Machine-learning estimates, not calculations

We ran ML-predicted hybrid DFT (HSE06) on the Re_Ga–Zr_Ga pair in β-gallium(III) oxide (C2/m) and found that its binding energy (positive if they attract) (Re_Ga(+2) + Zr_Ga(+1) → Re_Ga–Zr_Ga(+3)) is -0.63 eV.
We ran ML-predicted hybrid DFT (HSE06) on the Re_Mg–Coᵢ pair in cubic magnesia (MgO) (Fm3̄m) and found that its binding energy (positive if they attract) (Re_Mg(+1) + Co_i(+1) → Re_Mg–Co_i(+2)) is 0.03 eV.
When the complex formed by N at a substitutional site and interstitial vanadium in c-silicon is calculated with ML-estimated hybrid DFT (HSE06) (remark: shallow levels aren't counted), the transition level above valence band (+1/0) is 0.54 eV.
When Bi migration by the vacancy mechanism in SiC (P63mc) (4H, on C's site, paired with a vacancy of C, charge -1) is calculated with surrogate DFT (r2SCAN), the migration barrier is 4.74 eV.
We ran ML-estimated hybrid DFT (HSE06) on the V_Ga–Kᵢ pair in zincblende gallium(III) arsenide (F4̄3m) and found that its binding energy (positive if they attract) (Fermi level at the valence band's top) is 0.49 eV.
We ran ML-hybrid DFT (HSE06) on the Y_Al–Beᵢ pair in α-aluminum oxide (R3̄c) and found that its binding energy (positive if they attract) (Fermi level at the conduction band's bottom) is 0.58 eV.
When the Cl_N–P_Al pair in 2H-aluminum nitride is calculated with ML-predicted hybrid DFT (HSE06) (remark: shallow levels aren't counted), the transition level above valence band (+2/0) is 3.78 eV.
When the C_O–Si_Y pair in C-type yttria is calculated with estimated hybrid DFT (HSE06), the binding energy (positive if they attract) (C_O(-2) + Si_Y(+1) → C_O–Si_Y(-1)) is 2.29 eV.
We ran ML-hybrid DFT (HSE06) on Ta migration by the interstitial mechanism in MoS2 (P63/mmc) (bulk 2H, charge +1) and found that its migration barrier is 1.48 eV.
When the Li_Ga–Sn_Ga pair in wurtzite gallium(III) nitride (P6₃mc) is calculated with surrogate hybrid DFT (HSE06), the binding energy (positive if they attract) (between neutral defects) is 3.23 eV.
When Si on O's site next to interstitial O in monoclinic HfO2 (P21/c) is calculated with ML-hybrid DFT (HSE06) (remark: shallow levels aren't counted), the transition level below conduction band (0/-2) is 1.9 eV.
We ran ML-predicted hybrid DFT (HSE06) on the N_O–Hᵢ pair in cassiterite (stannic oxide) and found that its binding energy (positive if they attract) (N_O(-1) + H_i(+1) → N_O–H_i(0)) is 1.56 eV.
When P on Si's site next to W on Si's site in Si2N2O (Cmc21) is calculated with ML-hybrid DFT (HSE06), the binding energy (positive if they attract) (between neutral defects) is 1.4 eV.
When Mg on Zn's site next to interstitial Cr in ZnTe (F-43m) is calculated with estimated hybrid DFT (HSE06), the binding energy (positive if they attract) (Fermi level at the valence band's top) is 0.14 eV.
When the Mg_B–Clᵢ pair in h-boron nitride (P6₃/mmc) is calculated with surrogate hybrid DFT (HSE06) (remark: shallow levels aren't counted), the transition level above valence band (+1/0) is 1.09 eV.
When N on Si's site next to interstitial Ge in zinc-blende SiGe (F-43m) (an ordered alloy) is calculated with ML-predicted hybrid DFT (HSE06), the binding energy (positive if they attract) (Fermi level at the valence band's top) is 1.34 eV.